## KTa0.5Sb0.5O3/KTaO3 on SrTiO3(001)
an ML model of a dielectric-dependent hybrid + spin-orbit coupling results
remark: this method failed a lab check
conduction band offset E<sub>c</sub>(KTaO<sub>3</sub>) − E<sub>c</sub>(KTa<sub>0.5</sub>Sb<sub>0.5</sub>O<sub>3</sub>): -1.26 eV

## Ba0.5Ca0.5Hf0.25Sn0.75O3/Ga0.5Bi0.5LuO3 on BaSnO3(001)
an ML model of a dielectric-dependent hybrid + spin-orbit coupling results
remark: this method failed a lab check
conduction band offset E<sub>c</sub>(Ga<sub>0.5</sub>Bi<sub>0.5</sub>LuO<sub>3</sub>) − E<sub>c</sub>(Ba<sub>0.5</sub>Ca<sub>0.5</sub>Hf<sub>0.25</sub>Sn<sub>0.75</sub>O<sub>3</sub>): 0.89 eV

## β-Ga<sub>0.75</sub>Al<sub>1.25</sub>O<sub>3</sub>/β-Ga<sub>2</sub>O<sub>3</sub> interface, coherently strained to (−201)-oriented β-Al<sub>0.5</sub>Ga<sub>1.5</sub>O<sub>3</sub>
an ML model of a dielectric-dependent hybrid + spin-orbit coupling results
remark: this method failed a lab check
conduction band offset E<sub>c</sub>(β-Ga<sub>2</sub>O<sub>3</sub>) − E<sub>c</sub>(β-Al<sub>1.25</sub>Ga<sub>0.75</sub>O<sub>3</sub>): -1.07 eV

## PbSnO<sub>3</sub>/Sr<sub>0.5</sub>Ca<sub>0.5</sub>Sn<sub>0.75</sub>Ge<sub>0.25</sub>O<sub>3</sub> interface, coherently strained to (001)-oriented SrGeO<sub>3</sub>
an ML model of a dielectric-dependent hybrid + spin-orbit coupling results
remark: this method failed a lab check
conduction band offset E<sub>c</sub>(Sr<sub>0.5</sub>Ca<sub>0.5</sub>Sn<sub>0.75</sub>Ge<sub>0.25</sub>O<sub>3</sub>) − E<sub>c</sub>(PbSnO<sub>3</sub>): 0.35 eV

## SrSnO3/Y0.5Bi0.5GaO3 on BiAl0.25Sc0.75O3(001)
an ML model of a dielectric-dependent hybrid + spin-orbit coupling results
remark: this method failed a lab check
conduction band offset E<sub>c</sub>(Y<sub>0.5</sub>Bi<sub>0.5</sub>GaO<sub>3</sub>) − E<sub>c</sub>(SrSnO<sub>3</sub>): 1.28 eV

## β-Ga<sub>1.25</sub>Al<sub>0.75</sub>O<sub>3</sub>/β-In<sub>0.25</sub>Al<sub>0.75</sub>GaO<sub>3</sub> interface, coherently strained to (001)-oriented β-Al<sub>1.25</sub>In<sub>0.25</sub>Ga<sub>0.5</sub>O<sub>3</sub>
an ML model of a dielectric-dependent hybrid + spin-orbit coupling results
remark: this method failed a lab check
conduction band offset E<sub>c</sub>(β-Al<sub>0.75</sub>In<sub>0.25</sub>GaO<sub>3</sub>) − E<sub>c</sub>(β-Al<sub>0.75</sub>Ga<sub>1.25</sub>O<sub>3</sub>): -0.24 eV

## K0.5Na0.5TaO3/SrSnO3 on Ba0.5Pb0.5TiO3(001)
an ML model of a dielectric-dependent hybrid + spin-orbit coupling results
remark: this method failed a lab check
conduction band offset E<sub>c</sub>(SrSnO<sub>3</sub>) − E<sub>c</sub>(K<sub>0.5</sub>Na<sub>0.5</sub>TaO<sub>3</sub>): 0.16 eV

## KTa0.5Nb0.5O3/KNbO3 on K0.5Na0.5NbO3(001)
an ML model of a dielectric-dependent hybrid + spin-orbit coupling results
remark: this method failed a lab check
conduction band offset E<sub>c</sub>(KNbO<sub>3</sub>) − E<sub>c</sub>(KTa<sub>0.5</sub>Nb<sub>0.5</sub>O<sub>3</sub>): -0.29 eV

## β-AlGaO<sub>3</sub>/β-Ga<sub>1.75</sub>In<sub>0.25</sub>O<sub>3</sub> interface, coherently strained to (010)-oriented β-Al<sub>1.25</sub>In<sub>0.5</sub>Ga<sub>0.25</sub>O<sub>3</sub>
an ML model of a dielectric-dependent hybrid + spin-orbit coupling results
remark: this method failed a lab check
conduction band offset E<sub>c</sub>(β-In<sub>0.25</sub>Ga<sub>1.75</sub>O<sub>3</sub>) − E<sub>c</sub>(β-AlGaO<sub>3</sub>): -1.29 eV

## β-Al<sub>1.25</sub>In<sub>0.5</sub>Ga<sub>0.25</sub>O<sub>3</sub>/β-Ga<sub>1.75</sub>In<sub>0.25</sub>O<sub>3</sub> interface, coherently strained to (001)-oriented β-Al<sub>0.5</sub>In<sub>0.25</sub>Ga<sub>1.25</sub>O<sub>3</sub>
an ML model of a dielectric-dependent hybrid + spin-orbit coupling results
remark: this method failed a lab check
conduction band offset E<sub>c</sub>(β-In<sub>0.25</sub>Ga<sub>1.75</sub>O<sub>3</sub>) − E<sub>c</sub>(β-Al<sub>1.25</sub>In<sub>0.5</sub>Ga<sub>0.25</sub>O<sub>3</sub>): -0.59 eV

## CaZr0.75Sn0.25O3/SrZr0.75Ti0.25O3 on LaInO3(001)
an ML model of a dielectric-dependent hybrid + spin-orbit coupling results
remark: this method failed a lab check
conduction band offset E<sub>c</sub>(SrZr<sub>0.75</sub>Ti<sub>0.25</sub>O<sub>3</sub>) − E<sub>c</sub>(CaZr<sub>0.75</sub>Sn<sub>0.25</sub>O<sub>3</sub>): -1.25 eV

## β-Al<sub>0.75</sub>In<sub>0.5</sub>Ga<sub>0.75</sub>O<sub>3</sub>/β-Ga<sub>1.75</sub>In<sub>0.25</sub>O<sub>3</sub> interface, coherently strained to (010)-oriented β-Ga<sub>2</sub>O<sub>3</sub>
an ML model of a dielectric-dependent hybrid + spin-orbit coupling results
remark: this method failed a lab check
conduction band offset E<sub>c</sub>(β-In<sub>0.25</sub>Ga<sub>1.75</sub>O<sub>3</sub>) − E<sub>c</sub>(β-Al<sub>0.75</sub>In<sub>0.5</sub>Ga<sub>0.75</sub>O<sub>3</sub>): -0.19 eV

## Bi<sub>0.5</sub>Y<sub>0.5</sub>ScO<sub>3</sub>/CaHfO<sub>3</sub> interface, coherently strained to (001)-oriented BaGeO<sub>3</sub>
an ML model of a dielectric-dependent hybrid + spin-orbit coupling results
remark: this method failed a lab check
conduction band offset E<sub>c</sub>(CaHfO<sub>3</sub>) − E<sub>c</sub>(Y<sub>0.5</sub>Bi<sub>0.5</sub>ScO<sub>3</sub>): 1.05 eV

## β-Ga<sub>1.5</sub>In<sub>0.5</sub>O<sub>3</sub>/β-AlGa<sub>0.5</sub>In<sub>0.5</sub>O<sub>3</sub> interface, coherently strained to (−201)-oriented β-Al<sub>0.75</sub>Ga<sub>1.25</sub>O<sub>3</sub>
an ML model of a dielectric-dependent hybrid + spin-orbit coupling results
remark: this method failed a lab check
conduction band offset E<sub>c</sub>(β-AlIn<sub>0.5</sub>Ga<sub>0.5</sub>O<sub>3</sub>) − E<sub>c</sub>(β-In<sub>0.5</sub>Ga<sub>1.5</sub>O<sub>3</sub>): 0.45 eV

## AgNbO<sub>3</sub>/KSb<sub>0.75</sub>Nb<sub>0.25</sub>O<sub>3</sub> interface, coherently strained to (001)-oriented SrTiO<sub>3</sub>
an ML model of a dielectric-dependent hybrid + spin-orbit coupling results
remark: this method failed a lab check
conduction band offset E<sub>c</sub>(KNb<sub>0.25</sub>Sb<sub>0.75</sub>O<sub>3</sub>) − E<sub>c</sub>(AgNbO<sub>3</sub>): 0.06 eV

## Bi<sub>0.5</sub>Y<sub>0.5</sub>ScO<sub>3</sub>/SrTi<sub>0.75</sub>Zr<sub>0.25</sub>O<sub>3</sub> interface, coherently strained to (001)-oriented BaZrO<sub>3</sub>
an ML model of a dielectric-dependent hybrid + spin-orbit coupling results
remark: this method failed a lab check
conduction band offset E<sub>c</sub>(SrZr<sub>0.25</sub>Ti<sub>0.75</sub>O<sub>3</sub>) − E<sub>c</sub>(Y<sub>0.5</sub>Bi<sub>0.5</sub>ScO<sub>3</sub>): -1.03 eV